These calculated values have been blurred a little, so none is exact.

We consider Cmcm CsCuO(110) on P63/mmc CuAlO2(11-20), for which the approximate r²SCAN+rVV10 with HSE06 band edges conduction band step from the substrate to the film is 0.7 eV.
For the Be<sub>Al</sub>–Ge<sub>Al</sub> center in 2H-aluminium nitride, the approximate HSE06 pair binding energy for neutral pair from neutral constituents (energy cost of separating the pair) is 5.01 eV.
Modelling vacancy-mediated vanadium diffusion on the Ir sublattice in iridium (Fm-3m, fcc) with approximate r2SCAN, one finds that the E<sub>mig</sub> for 3D diffusion is 2.83 eV.
Based on approximate HSE06+SOC, the conduction band step from the first layer to the second layer for the interface of Ga<sub>0.1875</sub>Al<sub>0.8125</sub>N with In<sub>0.125</sub>Al<sub>0.375</sub>Ga<sub>0.5</sub>N, (0001) orientation, at the in-plane lattice constant of GaN is estimated at -1.12 eV.
Property: conduction band step from the bottom layer to the top layer; system: WSeTe on PtSeTe; approximate r²SCAN+rVV10 with HSE06 band edges value: about 0.93 eV.
The approximate r²SCAN (VASP, relaxed, spin orbit: False) ΔΦ<sub>Bn</sub> for a-Ti<sub>0.33</sub>Si<sub>0.67</sub>/Si interface model 4 with In_Si in plane 2 (site 4, 4 Si in the first shell) is 0.35 eV.
Question: For a Sb<sub>2</sub>S<sub>3</sub>(100)/BeTe(110) heterostructure, what is the valence band step from the substrate to the film in approximate r²SCAN+rVV10 with HSE06 band edges? Answer: about -1.85 eV.
Result for 1L-MgAl<sub>2</sub>Se<sub>4</sub>/1L-GeS (remark: this method failed a lab check: barrier for holes), approximate r²SCAN+rVV10 with HSE06 band edges level, valence band step from the top layer to the bottom layer: -0.4 eV.
The approximate HSE06 functional places the trap depth E<sub>c</sub> − E<sub>t</sub> (0/+2) for As on Ge's site next to As on Ge's site in rutile GeO2 (P42/mnm) at 0.76 eV.
Here the ΔE<sub>seg</sub> (bulk Si → interface) for interfacial Cl_i in Si<sub>0.5</sub>Ge<sub>0.5</sub>/Si(111) (1.95×10¹⁴ per cm²) (remark: the alloy is an ordered stand-in) is given by approximate r2SCAN as -0.22 eV.
